Machine-learning estimates, not calculations

We ran ML-estimated r²SCAN+rVV10 on chromium(III) chloride (0001) [R-3]/magnesium aluminate (111) [Fd-3m] and found that its work of separation (WoS) is 0.49 J/m2.
When Ti2AlN (0001) [P63/mmc]/niobium arsenide (001) [I41md] is calculated with ML-estimated r²SCAN+rVV10, the work of separation (WoS) is 4.51 J/m2.
We ran ML-estimated r²SCAN+rVV10 on NdCd (110) [Pm-3m]/neodymium monoselenide (100) [Fm-3m] and found that its work of separation (WoS) is 1.29 J/m2.
When ScPt3 (111) [Pm-3m]/platinum (111) [Fm-3m] is calculated with ML-estimated r²SCAN+rVV10, the work of separation (WoS) is 4.4 J/m2.
We ran ML-estimated r²SCAN+rVV10 on HfIr3 (100) [Pm-3m]/Hf3Te2 (001) [I4/mmm] and found that its work of separation (WoS) is 1.79 J/m2.
When silica (01-11) [P3221]/silver oxide (110) [Pn-3m] is calculated with ML-estimated r²SCAN+rVV10, the work of separation (WoS) is 1.04 J/m2.
We ran ML-estimated r²SCAN+rVV10 on Cmcm Ta3N5(001) on Cmc21 Si2N2O(100) and found that its work of separation (WoS) is 1.77 J/m2.
We ran ML-estimated r²SCAN+rVV10 on Fm-3m Al(110) on F-43m BeTe(111)A (remark: this method failed a lab check: work of separation) and found that its work of separation (WoS) is 0.73 J/m2.
We ran ML-estimated r²SCAN+rVV10 on BaPd (010) [Cmcm]/lanthanum fluorosulfide (101) [P4/nmm] (remark: this method failed a lab check: work of separation) and found that its work of separation (WoS) is 0.73 J/m2.
We ran ML-estimated r²SCAN+rVV10 on NbIr (101) [P4/mmm]/BaAg2 (011) [Imma] and found that its work of separation (WoS) is 2.02 J/m2.
When LuIr2 (111) [Fd-3m]/LiTl (100) [Pm-3m] is calculated with ML-estimated r²SCAN+rVV10, the work of separation (WoS) is 2.56 J/m2.
When Pm-3m PdCu3(110) on Fd-3m LuIr2(110) is calculated with ML-estimated r²SCAN+rVV10, the work of separation (WoS) is 4.39 J/m2.